Machine-learning estimates, not calculations

[ML-estimated HSE06] α-quartz silica in P3221, #154, Si vacancy paired with an Al substitutional on Si: E_bind (positive means attraction) for Al_Si^{+1} + V_Si^{0} ⇌ (Al_Si-V_Si)^{+1} = 2.44 eV
[estimated HSE06] anatase titanium dioxide, Na in an interstitial position paired with Cu in an interstitial position: E_bind (positive means attraction) for Cu_i^{+3} + Na_i^{+1} ⇌ (Cu_i-Na_i)^{+4} = -0.14 eV